ML-r2SCAN+rVV10 with HSE06 band edges predicts that a LaGa2 (0001) contact on CuInO2 (01-12) (remark: this method failed a lab check) has a Schottky barrier height for electrons of -0.01 eV. ML-r2SCAN gives PtMo3/amorphous HfSiO4 (remark: a learned potential made the glass; this method failed a lab check) an effective work function of 4.35 eV. ML-r2SCAN gives SrCa6Nb3Zn2MoN13 (P-1, triclinic) a modulus of elasticity in shear of 46.3 GPa. ML-r2SCAN predicts that a single Rh ↔ Si site swap in rhodium silicide (Pnma, orthorhombic) (charge: 0) has a formation energy of a pair of neighbouring anti-site defects of 3.22 eV. ML-r2SCAN predicts that Ti5Al11 (I-4m2, tetragonal) has a bulk modulus of 116 GPa. ML-DD-RSH-CAM predicts that a N_{O} center in LiScICl3O12 (C2/c, monoclinic) (remark: further charges may be stable) has an ε(0/-1) − Ev of 4.02 eV. ML-DD-RSH-CAM gives NaMgF3 (Pnma) a predicted band gap Eg of 11.26 eV. ML-r2SCAN predicts that Pd6Si5 (P21/m, monoclinic) has a modulus of elasticity in shear of 61 GPa.